# Predictions of a model fitted to DFT (not first-principles results)

- monopotassium phosphoramidate (010) surface (space group P2_1/c, no. 14), from the bulk band edges: ML-HSE06 ionization potential 7.14 eV
- MgSc2F8 (131) surface (space group C2/m, no. 12), from the bulk band edges: ML-HSE06 ionization potential 10.97 eV
- CrPSe (100) surface (space group P2_13, no. 198), from the bulk band edges: ML-HSE06 ionization potential 5.72 eV
- Ba4AlGaF14 (space group C2/c), (30-1) surface, from the bulk band edges: ML-HSE06 ionization potential 9.46 eV
- C19H12O2S (space group P-1), (012) surface, from the bulk band edges: ML-HSE06 ionization potential 5.78 eV
- KNaV4O9·2H2O (space group C2/c), (110) surface, from the bulk band edges: ML-r2SCAN+U ionization potential 5.26 eV
- SrBe2N2 (0001) surface (space group P-3m1, no. 164), from the bulk band edges: ML-r²SCAN ionization potential 2.93 eV
- Pb2Ti3O8 (001) surface (space group C2/m, no. 12), from the bulk band edges: ML-r2SCAN+rVV10 ionization potential 4.60 eV
- ordered Zn0.5Mg0.5Se (001) surface (space group P-4m2, no. 115), from the bulk band edges: ML-r²SCAN ionization potential 6.14 eV
- Cd3SiAs2S2 (100) surface (space group P-4m2, no. 115), from the bulk band edges: ML-r2SCAN+rVV10 ionization potential 5.35 eV
- ThCdAg2SeS3 (021) surface (space group P2, no. 3), from the bulk band edges: ML-r²SCAN ionization potential 5.70 eV
- K2In2As3 (10-3) surface (space group P2_1/c, no. 14), from the bulk band edges: ML-r2SCAN+rVV10 ionization potential 3.68 eV